{"compound": "hexagonal Sr4V6CrRh3O26", "space_group": "P63", "system": "at T = 300 K", "method": "ML-r2SCAN meta-GGA", "isotopically pure lattice thermal conductivity [W/(m K)]": 1.60}
{"compound": "HfTi4C5", "space_group": "R-3m", "method": "ML-r2SCAN, quasi-harmonic to first order", "r2SCAN-calculated average linear thermal expansivity at T = 300 K [ppm/°C]": 6.3}